# Estimates from a network trained on simulations for possibly hypothetical materials (not simulated directly)

monoclinic Hf3Pa3VCr3Ni3O23 (P2/c) (evaluated at temperature T = 300 K) was studied in ML-r2SCAN+U, where its wavenumber below which vibrational modes carry 90% of the heat current equals 177 cm^-1.
Mg2Ga2Se5 (P-3m1) (at 300 K) was studied in ML-r2SCAN+rVV10, where its wavenumber below which vibrational modes carry 90% of the heat current equals 103 cm^-1.
Within ML-r2SCAN meta-GGA, trigonal Zn3P2S8 (P-3m1) (evaluated at temperature T = 300 K) is found to have a wavenumber below which vibrational modes carry 90% of the heat current of 96 cm^-1.
Within ML-r2SCAN+rVV10, rhombohedral LaBeSbS (R-3m) (evaluated at temperature T = 300 K) is found to have a wavenumber below which vibrational modes carry 90% of the heat current of 107 cm^-1.
Within ML-r2SCAN+U, orthorhombic Rb2CoSiO4 (Cmc2_1) (evaluated at temperature T = 300 K) is found to have a wavenumber below which vibrational modes carry 90% of the heat current of 183 cm^-1.
Within ML-r2SCAN meta-GGA, BaSrCuH4F (Ama2) (at 300 K) is found to have a wavenumber below which vibrational modes carry 90% of the heat current of 96 cm^-1.
orthorhombic La2ZrSe5 (Pnma) (evaluated at temperature T = 300 K) was studied in ML-r2SCAN meta-GGA, where its wavenumber below which vibrational modes carry 90% of the heat current equals 117 cm^-1.
tetragonal Ba2HfO2S2 (I4/mmm) (evaluated at temperature T = 300 K) was studied in ML-r2SCAN meta-GGA, where its wavenumber below which vibrational modes carry 90% of the heat current equals 243 cm^-1.
Within ML-r2SCAN meta-GGA, AcSbO4 (R-3) (at 300 K) is found to have a wavenumber below which vibrational modes carry 90% of the heat current of 168 cm^-1.
Within ML-r2SCAN+U, rhombohedral Mn2FeNbO6 (R3) (evaluated at temperature T = 300 K) is found to have a wavenumber below which vibrational modes carry 90% of the heat current of 171 cm^-1.
Within ML-r2SCAN+rVV10, monoclinic Ge2SeO (P2_1/m) (evaluated at temperature T = 300 K) is found to have a wavenumber below which vibrational modes carry 90% of the heat current of 129 cm^-1.
Zr6V3NiSnO18 (P-1) (at 300 K) was studied in ML-r2SCAN+U, where its wavenumber below which vibrational modes carry 90% of the heat current equals 189 cm^-1.
Within ML-r2SCAN+U, CaTi2O4 (I41/a) (at 300 K) is found to have a wavenumber below which vibrational modes carry 90% of the heat current of 235 cm^-1.
Within ML-r2SCAN meta-GGA, trigonal HfZr8Ti7Ge8O48 (P-31c) (evaluated at temperature T = 300 K) is found to have a wavenumber below which vibrational modes carry 90% of the heat current of 221 cm^-1.
Within ML-r2SCAN meta-GGA, Pt3SeS2 (P42/mmc) (at 300 K) is found to have a wavenumber below which vibrational modes carry 90% of the heat current of 121 cm^-1.
Within ML-r2SCAN+U, trigonal Ca3CoTa2O9 (P-3m1) (evaluated at temperature T = 300 K) is found to have a wavenumber below which vibrational modes carry 90% of the heat current of 324 cm^-1.